{"compound": "tetragonal aurous chloride", "space_group": "I4₁/amd", "system": "oxygen atom occupying a chlorine lattice site", "method": "ML-r²SCAN+rVV10 with HSE06 band edges", "remark": "further charges may be stable", "transition level above valence band (0/-1) [eV]": 0.99}
{"compound": "CaGa2As2", "space_group": "R-3m", "system": "C on As's site", "method": "ML-r²SCAN with HSE06 band edges", "remark": "further charges may be stable", "transition level above valence band (0/-1) [eV]": 0.00}
{"compound": "hexagonal magnesium selenate", "space_group": "P6₁22", "system": "chlorine atom occupying an oxygen lattice site", "method": "ML-r²SCAN with HSE06 band edges", "remark": "further charges may be stable", "transition level above valence band (0/-1) [eV]": 3.15}
{"compound": "monoclinic dibarium trisilicate", "space_group": "P2₁/c", "system": "vanadium atom occupying a silicon lattice site", "method": "ML-HSE06", "remark": "further charges may be stable", "transition level above valence band (0/-1) [eV]": 4.57}
{"compound": "cubic tungsten dinitride", "space_group": "Fd3̄m", "system": "niobium atom occupying a tungsten lattice site", "method": "ML-HSE06", "remark": "further charges may be stable", "transition level above valence band (0/-1) [eV]": 0.30}
{"compound": "cubic Y₃ScO₆", "space_group": "Ia3̄", "system": "iron atom occupying an yttrium lattice site", "method": "ML-HSE06", "remark": "further charges may be stable", "transition level above valence band (0/-1) [eV]": 2.91}
{"compound": "orthorhombic yttrium orthotantalate", "space_group": "Pnc2", "system": "tantalum-on-yttrium antisite", "method": "ML-HSE06", "remark": "further charges may be stable", "transition level above valence band (0/-1) [eV]": 5.01}
{"compound": "Cd2OS", "space_group": "Cm", "system": "Li on Cd's site", "method": "ML-DD-RSH-CAM", "remark": "further charges may be stable", "transition level above valence band (0/-1) [eV]": 0.81}
{"compound": "monoclinic Zn₂Si₂As₃Sb", "space_group": "C2", "system": "tantalum atom occupying a silicon lattice site", "method": "ML-DD-RSH-CAM", "remark": "further charges may be stable", "transition level above valence band (0/-1) [eV]": 0.95}
{"compound": "cubic Mg₃HgTe₄", "space_group": "P4̄3m", "system": "lithium atom occupying a magnesium lattice site", "method": "ML-r²SCAN+rVV10 with HSE06 band edges", "remark": "further charges may be stable", "transition level above valence band (0/-1) [eV]": 0.35}
{"compound": "Cu2FeAlS4", "space_group": "I-42m", "system": "Cu on Fe's site", "method": "ML-r²SCAN with HSE06 band edges", "remark": "further charges may be stable", "transition level above valence band (0/-1) [eV]": 0.69}
{"compound": "cubic In₈As₇P", "space_group": "F4̄3m", "system": "tin atom occupying an arsenic lattice site", "method": "ML-r²SCAN+rVV10 with HSE06 band edges", "remark": "further charges may be stable", "transition level above valence band (0/-1) [eV]": 0.15}
{"compound": "monoclinic Al₂RhSe₅", "space_group": "C2/m", "system": "calcium atom occupying an aluminum lattice site", "method": "ML-r²SCAN with HSE06 band edges", "remark": "further charges may be stable", "transition level above valence band (0/-1) [eV]": 0.17}
{"compound": "orthorhombic BaCuScTe₂Se", "space_group": "Cmcm", "system": "potassium atom occupying a barium lattice site", "method": "ML-r²SCAN+rVV10 with HSE06 band edges", "remark": "further charges may be stable", "transition level above valence band (0/-1) [eV]": 0.00}
{"compound": "orthorhombic silicon diphosphide", "space_group": "Pbam", "system": "oxygen atom occupying a phosphorus lattice site", "method": "ML-HSE06", "remark": "further charges may be stable", "transition level above valence band (0/-1) [eV]": 1.55}
{"compound": "monoclinic TiV₅O₈", "space_group": "Cm", "system": "carbon atom occupying an oxygen lattice site", "method": "ML-r²SCAN with HSE06 band edges", "remark": "further charges may be stable", "transition level above valence band (0/-1) [eV]": 0.56}
{"compound": "cubic IrPS", "space_group": "P2₁3", "system": "fluorine atom occupying a sulfur lattice site", "method": "ML-r²SCAN with HSE06 band edges", "remark": "further charges may be stable", "transition level above valence band (0/-1) [eV]": 2.32}
{"compound": "trigonal Hg₃Al₃Ge₂SbO₁₄", "space_group": "P321", "system": "lithium atom occupying a mercury lattice site", "method": "ML-HSE06", "remark": "further charges may be stable", "transition level above valence band (0/-1) [eV]": 0.87}
{"compound": "tetragonal scandium oxide fluoride", "space_group": "P4/nmm", "system": "oxygen-on-fluorine antisite", "method": "ML-HSE06", "remark": "further charges may be stable", "transition level above valence band (0/-1) [eV]": 1.01}
{"compound": "orthorhombic BiRbPdSe₃", "space_group": "P2₁2₁2₁", "system": "rubidium-on-palladium antisite", "method": "ML-r²SCAN with HSE06 band edges", "remark": "further charges may be stable", "transition level above valence band (0/-1) [eV]": 0.60}
{"compound": "rhombohedral LiCrF₄", "space_group": "R3̄c", "system": "niobium atom occupying a fluorine lattice site", "method": "ML-HSE06", "remark": "further charges may be stable", "transition level above valence band (0/-1) [eV]": 4.39}
{"compound": "trigonal ScSnTe₃", "space_group": "P3̄1m", "system": "scandium vacancy defect", "method": "ML-HSE06", "remark": "further charges may be stable", "transition level above valence band (0/-1) [eV]": 0.31}
{"compound": "monoclinic GeSi₂As₃", "space_group": "C2/m", "system": "carbon atom occupying an arsenic lattice site", "method": "ML-r²SCAN+rVV10 with HSE06 band edges", "remark": "further charges may be stable", "transition level above valence band (0/-1) [eV]": 0.16}
{"compound": "orthorhombic LiSi₂N₃", "space_group": "Cmc2₁", "system": "carbon atom occupying a nitrogen lattice site", "method": "ML-r²SCAN with HSE06 band edges", "remark": "further charges may be stable", "transition level above valence band (0/-1) [eV]": 2.00}
{"compound": "orthorhombic BiScHfGeSe₆", "space_group": "Pmn2₁", "system": "hafnium-on-scandium antisite", "method": "ML-DD-RSH-CAM", "remark": "further charges may be stable", "transition level above valence band (0/-1) [eV]": 1.50}
{"compound": "tetragonal Ag₂ZnGeS₄", "space_group": "I4̄", "system": "niobium atom occupying a zinc lattice site", "method": "ML-r²SCAN with HSE06 band edges", "remark": "further charges may be stable", "transition level above valence band (0/-1) [eV]": 2.24}
{"compound": "MgPt3O6", "space_group": "Cmmm", "system": "Pt vacancy", "method": "ML-HSE06", "remark": "further charges may be stable", "transition level above valence band (0/-1) [eV]": 0.01}
{"compound": "tetragonal CaAu₂O₄", "space_group": "I4₁/a", "system": "nitrogen atom occupying an oxygen lattice site", "method": "ML-HSE06", "remark": "further charges may be stable", "transition level above valence band (0/-1) [eV]": 2.58}
{"compound": "monoclinic CdSb₄N₂H₄Cl₂", "space_group": "C2/m", "system": "hydrogen vacancy defect", "method": "ML-r²SCAN+rVV10 with HSE06 band edges", "remark": "further charges may be stable", "transition level above valence band (0/-1) [eV]": 0.49}
{"compound": "GeS2", "space_group": "P42/nmc", "system": "As on Ge's site", "method": "ML-HSE06", "remark": "further charges may be stable", "transition level above valence band (0/-1) [eV]": 1.40}
{"compound": "orthorhombic SrCuScSe₂S", "space_group": "Cmcm", "system": "lithium atom occupying a strontium lattice site", "method": "ML-HSE06", "remark": "further charges may be stable", "transition level above valence band (0/-1) [eV]": 0.01}
{"compound": "cubic zinc monoselenide", "space_group": "F4̄3m", "system": "arsenic atom occupying a selenium lattice site", "method": "ML-HSE06", "remark": "further charges may be stable", "transition level above valence band (0/-1) [eV]": 0.70}